{"compound": "Gd3BiO3(100) [C2/m]/La2GeI2(0001) [R-3m] heterojunction", "method": "ML-r²SCAN+rVV10 with HSE06 band edges", "remark": "4f levels left out", "Ev(Gd3BiO3) - Ev(La2GeI2) [eV]": 1.23}
{"compound": "Im-3 IrP3(110) on Pmc21 AlGaN2(100) [wurtzite (11-20)]", "method": "ML-r²SCAN+rVV10 with HSE06 band edges", "Ev(IrP3) - Ev(AlGaN2) [eV]": 2.84}
{"compound": "RuAs2(101) [Pnnm]/HfO2(110) [P42/mnm] heterojunction", "method": "ML-r²SCAN+rVV10 with HSE06 band edges", "Ev(RuAs2) - Ev(HfO2) [eV]": 3.41}
{"compound": "C2/c SrGeO3(10-1) on R-3m RbPrSe2(0001)", "method": "ML-r²SCAN+rVV10 with HSE06 band edges", "remark": "4f levels left out", "Ev(SrGeO3) - Ev(RbPrSe2) [eV]": -4.36}
{"compound": "SnS(100) [Pnma]/GaAs(100) [F-43m] heterojunction", "method": "ML-r²SCAN+rVV10 with HSE06 band edges", "Ev(SnS) - Ev(GaAs) [eV]": -0.59}
{"compound": "SnS(100) [Pnma]/Cr2O3(01-12) [R-3c] heterojunction", "method": "ML-r²SCAN+rVV10 with HSE06 band edges", "Ev(SnS) - Ev(Cr2O3) [eV]": 1.94}
{"compound": "SrHfO3(010) [Pnma]/CrN(100) [Fm-3m] heterojunction", "method": "ML-r²SCAN+rVV10 with HSE06 band edges", "Ev(SrHfO3) - Ev(CrN) [eV]": -2.87}
{"compound": "AgInSe2(110) [I-42d]/SnO2(110) [P42/mnm] heterojunction", "method": "ML-r²SCAN+rVV10 with HSE06 band edges", "Ev(AgInSe2) - Ev(SnO2) [eV]": 2.61}
{"compound": "P-4m2 Si3Ge(112) [diamond structure (110)] on R-3m Ba3V2O8(0001), fit 2", "method": "ML-r²SCAN+rVV10 with HSE06 band edges", "Ev(Si3Ge) - Ev(Ba3V2O8) [eV]": 0.85}
{"compound": "Sb2S3(100) [Pnma]/Ge3N4(10-10) [P31c] heterojunction", "method": "ML-r²SCAN+rVV10 with HSE06 band edges", "Ev(Sb2S3) - Ev(Ge3N4) [eV]": 0.54}
{"compound": "BaO(100) [Fm-3m]/CdCN2(01-12) [R-3m] heterojunction", "method": "ML-r²SCAN+rVV10 with HSE06 band edges", "Ev(BaO) - Ev(CdCN2) [eV]": 0.51}
{"compound": "Cu2O(110) [Pn-3m]/LaP(100) [Fm-3m] heterojunction", "method": "ML-r²SCAN+rVV10 with HSE06 band edges", "Ev(Cu2O) - Ev(LaP) [eV]": -0.80}
{"compound": "P63/mmc Na3As(0001) on F-43m GaAs(100), fit 4", "method": "ML-r²SCAN+rVV10 with HSE06 band edges", "Ev(Na3As) - Ev(GaAs) [eV]": -0.31}
{"compound": "ZnSe2(110) [Pa-3]/Cu2SiS3(010) [Cc] heterojunction", "method": "ML-r²SCAN+rVV10 with HSE06 band edges", "Ev(ZnSe2) - Ev(Cu2SiS3) [eV]": 0.06}
{"compound": "Sc2Se3(001) [Fddd]/ZnSnF6(01-12) [R-3] heterojunction", "method": "ML-r²SCAN+rVV10 with HSE06 band edges", "Ev(Sc2Se3) - Ev(ZnSnF6) [eV]": 5.62}
{"compound": "BaTiO3(11-20) [R3m]/Sr2B2O5(001) [P21/c] heterojunction", "method": "ML-r²SCAN+rVV10 with HSE06 band edges", "Ev(BaTiO3) - Ev(Sr2B2O5) [eV]": 0.27}
{"compound": "GeSe(100) [Pnma]/TaON(11-1) [P21/c] heterojunction", "method": "ML-r²SCAN+rVV10 with HSE06 band edges", "Ev(GeSe) - Ev(TaON) [eV]": 2.26}
{"compound": "BAs(110) [F-43m]/In2O3(100) [Ia-3] heterojunction, fit 2", "method": "ML-r²SCAN+rVV10 with HSE06 band edges", "Ev(BAs) - Ev(In2O3) [eV]": 2.49}
{"compound": "K2SnCl6(100) [Fm-3m]/KSmTe2(10-14) [R-3m] heterojunction", "method": "ML-r²SCAN+rVV10 with HSE06 band edges", "remark": "4f levels left out", "Ev(K2SnCl6) - Ev(KSmTe2) [eV]": -3.27}
{"compound": "KTaO3(110) [Pm-3m]/Gd2O3(110) [Ia-3] heterojunction", "method": "ML-r²SCAN+rVV10 with HSE06 band edges", "remark": "4f levels left out", "Ev(KTaO3) - Ev(Gd2O3) [eV]": -0.42}
{"compound": "Ge(100) [Fd-3m]/CuInS2(101) [I-42d] heterojunction", "method": "ML-r²SCAN+rVV10 with HSE06 band edges", "Ev(Ge) - Ev(CuInS2) [eV]": 0.86}
{"compound": "InP(110) [F-43m]/Ta3I7(001) [Cmce] heterojunction", "method": "ML-r²SCAN+rVV10 with HSE06 band edges", "Ev(InP) - Ev(Ta3I7) [eV]": 0.24}
{"compound": "KErTe2(10-14) [R-3m]/BaTe(100) [Fm-3m] heterojunction", "method": "ML-r²SCAN+rVV10 with HSE06 band edges", "remark": "4f levels left out", "Ev(KErTe2) - Ev(BaTe) [eV]": 0.40}
{"compound": "RuSi(100) [P213]/ZnSe(100) [F-43m] heterojunction, fit 2", "method": "ML-r²SCAN+rVV10 with HSE06 band edges", "Ev(RuSi) - Ev(ZnSe) [eV]": 0.80}